Estimates, from a fitted model

For each compound: ML-estimated effective electron mass [m₀]; ML-estimated bulk modulus [GPa]; ML-estimated static permittivity; ML-estimated band gap [electronvolts]; ML-estimated Debye characteristic temperature [kelvins]
In2O4Zn: 0.220 168 10 3.07 431
AlInO6Zn3: 0.289 164 9 3.39 469
As2GeMg: 0.096 63 12 1.49 296
MgSc1.7Al0.3S4: 0.73 80 13 3.02 384
Cd1.45In1.1Sn0.45O3.9S0.1: 0.199 155 16 2.81 358
FMn: 0.62 72 10 4.07 371
Sr0.96Ba0.04SnSe3: 0.468 38.4 17 1.41 202
C2/c H4S10Sb2Zn3: 0.86 21.0 10 2.42 225
Ba3Cd6Hg4S13: 0.263 45.0 14 2.17 198
P6_3mc ClDyTe: 0.80 34.6 12 2.03 186
P2_1/c NaEr0.4Bi0.6Cl4: 1.41 20.8 10 3.67 174
CdKSb: 0.093 25.2 15 0.33 180
KHgBr2: 0.50 15.2 10 3.13 115
Cd1.4355Li0.0145In1.1Sn0.45O4: 0.196 157 15 2.93 365
TlIn0.4Ga0.6Te2: 0.197 21.4 26 0.89 141
Pb0.85Ag0.15Se: 0.147 49.0 100 0.40 156